Learned estimates of DFT results for possibly hypothetical materials.

| Crystal | Symmetry | System | Theory | Remark | Result |
|---|---|---|---|---|---|
| LiSr2Ge6(211) slab | Amm2 | - | an ML model of the study of adsorption in HSE06+D4 (starting from r2SCAN's structures) | - | adsorption energy of hydrogen from HSE06 with the D4 dispersion correction -0.28 eV |
| NiSi (111) [Pnma] deposited on KNbO3 (010) [Amm2], fit 4 | - | - | ML-r2SCAN+rVV10 | this method failed a lab check | interface separation energy 1.29 J/m^2 |
| HfSn2O6(11-20) slab | P-31m | - | ML-r2SCAN | - | surface formation energy 1.55 J/m^2 |
| InGa3O6 | P-1 | interstitial Ga | ML-r2SCAN with HSE06 band edges | further charges may be stable | (1+/0) donor level above the valence band 3.75 eV |